Surrogate-model predictions

compound	functional	remark	work per unit area to separate the interface into two free surfaces [J m⁻²]
Fd-3m Ti2C(100) on I4/mmm Ba3In2O6(001)	ML-r²SCAN+rVV10	this method failed a lab check: work of separation	2.82